Note: every value here is a machine-learned estimate of the named method's result; none was calculated or measured. Some random noise has been added.

Modelling wurtzite GaN containing the B-on-Ga substitution and the Cl-on-N substitution as nearest neighbours with ML-estimated HSE06, one finds that the pair binding energy (neutral charge states, negative if unbound) is 2.3 eV.
The ML-estimated HSE06 functional places the binding energy (energy released when two neutral defects form a neutral pair) for Nb substituting for Al as a nearest neighbour of vanadium substituting for Al in θ-Al2O3 at 1.8 eV.
For the first-neighbour pair formed by an interstitial S atom and substitutional Li on the Ge site in GeO2 (P42/mnm), we find the ML-estimated HSE06 pair stabilization energy (energy saved by combining two neutral defects into a neutral complex) to be 6.8 eV.
Applied to bulk 2H-MoS2 with Ti substituting for Mo sitting right next to one Ru atom in place of a host Mo atom (remark: all defects neutral), ML-estimated HSE06 gives the defect-defect binding energy as 1.2 eV.
Our ML-estimated HSE06 estimate of the binding energy (cost of moving the two defects far apart, all species neutral) for interstitial Nb adjacent to a single N atom replacing As in zinc-blende GaAs is 1.0 eV.
Question: For the nearest-neighbour configuration of an empty O lattice site and an interstitial Fe atom in BeO (P63mc), what is the binding energy (neutral pair relative to its separate neutral parts, positive if bound) in ML-estimated HSE06? Answer: 2.81 eV.
The ML-estimated HSE06 value of the neutral-pair binding energy for Ga2O3 (C2/m) with a single Pd atom replacing Ga sitting right next to an empty Ga lattice site is about 1.7 eV.
We report the ML-estimated HSE06 neutral-state binding energy for a complex of interstitial Sc and the Au_i defect at nearest-neighbour separation in InGaAs2 as 0.11 eV.
